Machine-learning estimates, not calculations

With estimated r2SCAN+rVV10, we obtain for Cmcm BaPd(010) on R-3m Sb(0001) a work of separation per unit area of 0.86 J/m². With estimated r2SCAN+rVV10, we obtain for orthorhombic CaSnO3(100) covered by trigonal Cs2PtC2(10-10) a work of separation per unit area of 0.64 J/m². Calculations on cubic TbHg(111) covered by hexagonal Pt2Si3(0001) with estimated r2SCAN+rVV10 yield a work of separation per unit area of 2.89 J/m². With estimated r2SCAN+rVV10, we obtain for cubic pyrochlore Ca2Nb2O7(110) covered by orthorhombic MgTe2O5(001) a work of separation per unit area of 0.52 J/m². With estimated r2SCAN+rVV10, we obtain for SiC(111)B [F-43m] covered by hexagonal WS2(0001) a work of separation per unit area of 0.56 J/m². Calculations on rhombohedral GeTe(11-20) covered by cubic Nb3Pt(110) with estimated r2SCAN+rVV10 (remark: this method failed a lab check: work of separation) yield a work of separation per unit area of 3.2 J/m². Calculations on R-3m CsICl2(11-20) on P63/mmc Li3P(10-10) with estimated r2SCAN+rVV10 yield a work of separation per unit area of 0.75 J/m². With estimated r2SCAN+rVV10, we obtain for tetragonal Mo5Ge3(100) covered by rhombohedral PdCoO2(0001) a work of separation per unit area of 3.88 J/m². Calculations on cubic ZrB12(100) covered by tetragonal Y2BiO2(101) with estimated r2SCAN+rVV10 yield a work of separation per unit area of 1.66 J/m². Calculations on Pnma Ca2SiO4(100) on I4/mcm BaTe2(112) with estimated r2SCAN+rVV10 yield a work of separation per unit area of 1.08 J/m². With estimated r2SCAN+rVV10, we obtain for Pnma Ni2Si(100) on P-3m1 Nd2O3(01-11) (remark: this method failed a lab check: work of separation) a work of separation per unit area of 1.96 J/m². Calculations on rhombohedral Sb2Te3(0001) covered by rhombohedral NiTiO3(0001) with estimated r2SCAN+rVV10 yield a work of separation per unit area of 0.65 J/m². With estimated r2SCAN+rVV10, we obtain for rhombohedral CuAlO2(01-12) covered by rhombohedral MoB2(01-12) (remark: this method failed a lab check: work of separation) a work of separation per unit area of 1.36 J/m². With estimated r2SCAN+rVV10, we obtain for rhombohedral Bi2Se3(0001) covered by hexagonal TaB2(0001) (remark: this method failed a lab check: work of separation) a work of separation per unit area of 2.57 J/m². Calculations on cubic Si(111) covered by hexagonal ZnO(0001)B with estimated r2SCAN+rVV10 yield a work of separation per unit area of 2.48 J/m². With estimated r2SCAN+rVV10, we obtain for Im-3m Fe(110) on Cmcm HfSi2(021) a work of separation per unit area of 3.84 J/m². With estimated r2SCAN+rVV10, we obtain for tetragonal Cu2CdSiTe4(001) covered by tetragonal MgSiAs2(001) a work of separation per unit area of 0.75 J/m². With estimated r2SCAN+rVV10, we obtain for tetragonal Ta2Ni(101) covered by body-centered cubic Li(110) a work of separation per unit area of 2.22 J/m². Calculations on hexagonal MoP(10-10) covered by fcc Cu(100) with estimated r2SCAN+rVV10 yield a work of separation per unit area of 3.04 J/m². With estimated r2SCAN+rVV10, we obtain for tetragonal CoPt(001) covered by trigonal Ag2F(01-11) a work of separation per unit area of 1.97 J/m². Calculations on rhombohedral MoS2(0001) covered by hexagonal Re(0001) with estimated r2SCAN+rVV10 (remark: this method failed a lab check: work of separation) yield a work of separation per unit area of 1.55 J/m². With estimated r2SCAN+rVV10, we obtain for CaCO3(10−14) covered by TiAl(101) (remark: this method failed a lab check: a work of adhesion's change between two substrates) an interface separation energy of 0.96 J/m². Calculations on tetragonal SnO2(101) covered by hexagonal LaGa2(10-12) with estimated r2SCAN+rVV10 (remark: this method failed a lab check: work of separation) yield a work of separation per unit area of 2.98 J/m². With estimated r2SCAN+rVV10, we obtain for ZrSi(210) covered by Cu(111) (remark: this method has passed no lab check, and failed one on pairs that react) an interface separation energy of 2.85 J/m².